Rough figures, taken from calculations and perturbed at random.

Approximate hybrid DFT (HSE06) | the complex formed by a C dopant on an O site and a Hf dopant on a Ga site in beta-gallium oxide (C2/m) | metastable transition level ε(+/0) measured down from the CBM | 0.65 eV
Using approximate hybrid DFT (HSE06), we find that the metastable transition level ε(0/−) measured down from the CBM for the complex formed by a Nb dopant on a Zr site and a native O interstitial in m-zirconia is 3.31 eV.
The approximate hybrid DFT (HSE06) value of the metastable transition level ε(+/0) measured down from the CBM for the complex formed by a P dopant on a Si site and a P dopant on a Si site in zircon (ZrSiO4) is 1.15 eV.
The approximate hybrid DFT (HSE06) metastable transition level ε(3−/4−) measured down from the CBM for the complex formed by a Si dopant on a Hf site and a native O interstitial in monoclinic hafnium oxide (remark: some electrons of Si_Hf–O_i(-4) may be the host's own; Si_Hf–O_i(-4) may not be converged) is about 0.68 eV.
If you need the metastable transition level ε(2+/+) measured down from the CBM for the complex formed by a Ba dopant on a Hf site and a N dopant on an O site in m-hafnium oxide, approximate hybrid DFT (HSE06) gives 3.81 eV.
Checked the approximate hybrid DFT (HSE06) metastable transition level ε(2+/+) measured down from the CBM for the complex formed by a C dopant on an O site and an Y dopant on a Hf site in monoclinic hafnium oxide and got 2.20 eV.
According to approximate hybrid DFT (HSE06), the metastable transition level ε(3−/4−) measured down from the CBM for the complex formed by a C dopant on a Si site and a missing Si atom in β-silicon nitride (remark: C_Si–v_Si(-4) may not be converged; C_Si–v_Si can rearrange into a lower defect) equals 1.68 eV.
For F on O's site next to Zr on Hf's site in HfO2 (Pca21), the approximate hybrid DFT (HSE06) metastable transition level ε(−/2−) measured down from the CBM is 0.79 eV.
At the approximate hybrid DFT (HSE06) level, the metastable transition level ε(0/−) measured down from the CBM for In on Hf's site next to S on O's site in monoclinic HfO2 (P21/c) (remark: a level of In_Hf–S_O may be missing) is about 4.13 eV.
With exchange and correlation described by approximate hybrid DFT (HSE06), the metastable transition level ε(0/−) measured down from the CBM for the complex formed by an As dopant on a Si site and a C dopant on a Si site in α-quartz silica (P3221) (remark: the host may rearrange around As_Si–C_Si(-1)) is 3.96 eV.
For the complex formed by a Zn dopant on an In site and a Zn dopant on an In site in bixbyite indium oxide, we find the approximate hybrid DFT (HSE06) metastable transition level ε(−/2−) measured down from the CBM to be about 1.1 eV.
If approximate hybrid DFT (HSE06) is used for the complex formed by a F dopant on an O site and a N dopant on an O site in tetragonal germanium dioxide, the resulting metastable transition level ε(3+/2+) measured down from the CBM is about 3.3 eV.
